Calculated results with some random noise added

Calculations on Mg on Al's site next to Si on Al's site in theta-Al2O3 (C2/m) with approximate HSE06 yield a (1+/0) CTL above the VBM of -0.15 eV.

Calculations on N on O's site in HfSiO4 (I41/amd) with approximate HSE06 yield a (1+/0) CTL above the VBM of 1.48 eV.

Calculations on substitutional phosphorus on the silicon site complexed with substitutional magnesium on the silicon site in low quartz (silicon(IV) oxide) with approximate HSE06 yield a (0/1-) CTL above the VBM of 1.9 eV.

With approximate HSE06, we obtain for a phosphorus substitutional complexed with a magnesium substitutional in diamond (carbon) a (1+/0) CTL above the VBM of 2.47 eV.

Calculations on a missing tellurium atom complexed with substitutional phosphorus on the tellurium site in zinc telluride (ZnTe) (F-43m) with approximate HSE06 (remark: the host may rearrange around P_Te–v_Te(-1); P_Te–v_Te can rearrange into a lower defect) yield a (1+/1-) CTL above the VBM of 0.9 eV.

Calculations on a missing antimony atom in zinc blende gallium(III) antimonide with approximate HSE06 (remark: v_Sb can rearrange into a lower defect; at or just beyond a band edge in HSE06) yield a (3+/1+) CTL above the VBM of -0.6 eV.

Calculations on a missing gallium atom complexed with substitutional indium on the gallium site in β-gallium sesquioxide (C2/m) with approximate HSE06 (remark: In_Ga–v_Ga(+1) can rearrange into a lower defect; In_Ga–v_Ga can rearrange into a lower defect; the host may rearrange around In_Ga–v_Ga(+1)) yield a (1+/0) CTL above the VBM of 1.58 eV.

Calculations on a missing indium atom complexed with substitutional nitrogen on the phosphorus site in zinc blende indium monophosphide (F-43m) with approximate HSE06 (remark: N_P–v_In(+1) can rearrange into a lower defect; the host may rearrange around N_P–v_In(+1); N_P–v_In can rearrange into a lower defect) yield a (1+/2-) CTL above the VBM of 0.79 eV.

With approximate HSE06, we obtain for substitutional silicon on the hafnium site complexed with substitutional nitrogen on the oxygen site in ordered Hf0.5Zr0.5O2 (Pc) (ordered alloy phase) (remark: N_O–Si_Hf(+5) has rearranged away from the named sites; N_O–Si_Hf(+5) may not be converged; N_O–Si_Hf(+4) has rearranged away from the named sites) a (5+/4+) CTL above the VBM of 1.01 eV.

With approximate HSE06, we obtain for substitutional titanium on the magnesium site in magnesium monoxide (MgO) (Fm-3m) a (2+/1+) CTL above the VBM of 2.65 eV.

Calculations on substitutional silicon on the phosphorus site in zinc blende gallium monophosphide with approximate HSE06 yield a (0/1-) CTL above the VBM of 0.05 eV.

Calculations on Ca on Hf's site next to interstitial Cu in monoclinic HfO2 (P21/c) with approximate HSE06 yield a (1+/0) CTL above the VBM of 1.04 eV.